compound & space group & system & method & remark & result \\
\hline
ordered Ba1.75Sr0.25Li2Bi3 & Cmcm & - & ML-r²SCAN+rVV10 & - & G-modulus 20.9 GPa \\
(0001)-oriented Cs4La3YSe8 surface & R-3m & - & ML-r2SCAN meta-GGA & - & surface energy σ 0.36 J/m2 \\
ZrRhO & P-62m & - & ML-r2SCAN meta-GGA & - & estimated band gap 0.00 eV \\
Ca5Au6 & Immm & - & ML-r2SCAN meta-GGA & - & unscreened plasma frequency 4.37 eV \\
GaAs channel with an a-CaSiO3 dielectric & - & - & ML-r²SCAN with hybrid band edges & a learned potential made the glass; this method failed a lab check & electron tunneling barrier 2.74 eV \\
film of Pd5B2 on CdS(10-10) & - & - & ML-r²SCAN with HSE06 band edges & this method failed a lab check & Schottky barrier to the conduction band 0.38 eV \\
(1 0 0)-oriented ordered Sr0.5Ca0.5O surface & Pnma & - & ML-r²SCAN+U & - & E_vac − E_VBM 3.92 eV \\
CrNi5As & P4/mmm & - & ML-r2SCAN meta-GGA & - & unscreened plasma frequency 2.97 eV \\
Ge10H10Cl2N6O2Zn & P2_1/m & - & ML-HSE06 hybrid DFT & - & estimated band gap 3.11 eV \\
SrNi2P4 & I4/mmm & neutral V(P) center, P-rich & ML-r2SCAN meta-GGA & - & ΔE_f 1.68 eV \\
GeAsSe bilayer & - & - & ML-r²SCAN+rVV10 & this method failed a lab check & work of separation W_sep 0.272 J/m2 \\
Ga2AsP(100) [P-4m2] [zincblende (110)] deposited on Cr2AlC(0001) [P6_3/mmc] & - & - & ML-r²SCAN+rVV10 & this method failed a lab check & W_sep 3.29 J/m2 \\
(1 0 0)-oriented GaBiO4 surface & P2/c & from the bulk band edges & ML-r2SCAN meta-GGA & - & E_vac − E_VBM 7.87 eV \\
(1 0 1)-oriented LaNaOSe surface & P4/nmm & from the bulk band edges & ML-HSE06 hybrid DFT & - & E_vac − E_VBM 4.58 eV \\
Sc4In4SiS10 & P1 & T = 300 K & ML-r²SCAN+rVV10 & - & isotopically pure κ_ph 0.63 W/m-K \\
C2H2N10Nb2 & P2_1/c & - & ML-HSE06 hybrid DFT & - & estimated band gap 2.36 eV \\
amorphous titanium aluminum lanthanum oxide (Ti0.55Al0.25La0.2O1.775) & - & - & ML-r²SCAN+rVV10 & a learned potential made the glass & E_form -3.43 eV per atom \\
Sc5Pt & Cmmm & - & ML-r2SCAN meta-GGA & - & estimated band gap 0.00 eV \\
amorphous As11Si21Te68 & - & - & ML-r²SCAN+D3 & a learned potential made the glass & E_form 0.06 eV per atom \\
(1 1 2)-oriented La15Zn2Ag10Os surface & Immm & - & ML-r2SCAN meta-GGA & - & surface energy σ 0.83 J/m2 \\
Ba9HfO5 & P4_2/mnm & - & an ML model of the bands' velocities (r²SCAN, with PBEsol's spin-orbit correction) & - & unscreened plasma frequency ω_p from the r²SCAN functional 1.47 eV \\
Im-3m Na(100) on P-3m1 CaCd2P2(0001) & - & - & ML-r²SCAN+rVV10 with HSE06 band edges & this method failed a lab check & Schottky barrier to the conduction band 0.62 eV \\
SrLi13InAg3O & P4/mmm & - & ML-r2SCAN meta-GGA & - & G-modulus 13.7 GPa \\
HfMnAgPS6 & I41/acd & - & ML-r2SCAN meta-GGA & - & CBM effective mass 1.75 m_0 \\